Estimated by a model fitted to DFT

ML-estimated HSE06 gives W on Hf's site next to interstitial Ni in HfO2 [Pca21] (remark: shallow levels aren't counted) a trap depth Ec − Et (0/-) of 1.42 eV.

estimated HSE06 gives N on Si's site next to interstitial Mn in diamond cubic Si [Fd-3m] (remark: shallow levels aren't counted) a trap depth Ec − Et (+/0) of 0.6 eV.

estimated HSE06 predicts that Ti on Ga's site next to interstitial K in wurtzite GaN [P63mc] has a binding energy for neutral pair from neutral constituents (> 0 is attractive) of 0.21 eV.

estimated HSE06 gives N on O's site next to Ta on Ga's site in beta-Ga2O3 [C2/m] a binding energy for Fermi energy at the conduction band edge (> 0 is attractive) of 0.28 eV.

ML-estimated HSE06 predicts that a defect pair of P incorporated on the Si sublattice and Al incorporated on the Hf sublattice (PSi–AlHf) in zircon-type hafnium silicate has a binding energy for (Al_Hf–P_Si)^4- formed from Al_Hf^- + P_Si^3- (> 0 is attractive) of -0.42 eV.

surrogate HSE06 predicts that interstitial Co next to interstitial H in wurtzite AlN [P63mc] has a binding energy for neutral pair from neutral constituents (> 0 is attractive) of 3.27 eV.

ML-HSE06 gives a defect pair of a Cu interstitial defect and a substitutional O atom (Cu_i–O_C) in carbon (C) [Fd-3m] a binding energy for (O_C–Cu_i)^+ formed from O_C^0 + Cu_i^+ (> 0 is attractive) of 1.99 eV.

ML-predicted HSE06 gives a defect pair of C incorporated on the O sublattice and Ba incorporated on the Hf sublattice (CO–BaHf) in HZO (HfZrO4) [Pc] (long-range-ordered alloy) a binding energy for (Ba_Hf–C_O)^2- formed from Ba_Hf^2- + C_O^0 (> 0 is attractive) of 0.93 eV.

surrogate HSE06 gives N on O's site next to interstitial vanadium (V, which isn't a vacancy) in bixbyite In2O3 [Ia-3] (remark: shallow levels aren't counted) a trap depth Ec − Et (5+/4+) of 2.19 eV.

surrogate HSE06 gives a defect pair of Ti incorporated on the Ge sublattice and Mg incorporated on the Ge sublattice (TiGe–MgGe) in α-quartz germanium dioxide (remark: shallow levels aren't counted) a trap level Et − Ev (0/-) of 2.65 eV.

estimated HSE06 predicts that interstitial C next to interstitial K in α-quartz SiO2 [P3221] has a binding energy for Fermi energy at the valence band edge (> 0 is attractive) of -1.31 eV.

surrogate HSE06 predicts that La on Al's site next to Sr on Al's site in alpha-Al2O3 [R-3c] has a binding energy for (La_Al–Sr_Al)^+ formed from La_Al^0 + Sr_Al^+ (> 0 is attractive) of 0.77 eV.

ML-HSE06 gives a defect pair of a Li interstitial defect and Ti incorporated on the Zr sublattice (Li_i–Ti_Zr) in monoclinic zirconia a binding energy for (Ti_Zr–Li_i)^+ formed from Ti_Zr^0 + Li_i^+ (> 0 is attractive) of 0.35 eV.

ML-predicted HSE06 predicts that a defect pair of Na incorporated on the Si sublattice and Lu incorporated on the Si sublattice (NaSi–LuSi) in beta-silicon nitride [P6_3/m] (remark: shallow levels aren't counted) has a trap depth Ec − Et (-/2-) of 4.17 eV.

ML-estimated HSE06 predicts that a defect pair of Sc incorporated on the Mo sublattice and Ba incorporated on the Mo sublattice (ScMo–BaMo) in 2H-molybdenum disulfide (remark: shallow levels aren't counted) has a trap level Et − Ev (2-/3-) of 1.23 eV.

ML-predicted HSE06 gives a defect pair of Te incorporated on the O sublattice and As incorporated on the Ti sublattice (TeO–AsTi) in rutile titanium dioxide [P4_2/mnm] a binding energy for (As_Ti–Te_O)^- formed from As_Ti^- + Te_O^0 (> 0 is attractive) of 0.42 eV.

ML-predicted HSE06 predicts that interstitial Co next to interstitial K in CaF2 [Fm-3m] (remark: shallow levels aren't counted) has a trap level Et − Ev (+/0) of 7.7 eV.

surrogate HSE06 gives a defect pair of a vanadium interstitial defect and Fe incorporated on the Si sublattice in sinoite (disilicon dinitride oxide) (remark: shallow levels aren't counted) a trap level Et − Ev (0/-) of 4.02 eV.

surrogate HSE06 predicts that a defect pair of Ti incorporated on the Si sublattice and Cl incorporated on the C sublattice (TiSi–ClC) in 4H-silicon carbide (remark: shallow levels aren't counted) has a trap level Et − Ev (2+/+) of 2.09 eV.

ML-predicted HSE06 predicts that a defect pair of Cu incorporated on the Zn sublattice and As incorporated on the O sublattice (CuZn–AsO) in wurtzite zinc oxide [P6_3mc] (remark: shallow levels aren't counted) has a trap level Et − Ev (3+/2+) of 0.25 eV.